{"formula": "non-crystalline Si-P-Ta-Al-O (cation ratio Si:P:Ta:Al = 43:23:18:16)", "xc": "ML-r2SCAN", "remark": "a learned potential made the glass", "static dielectric constant": 5.61}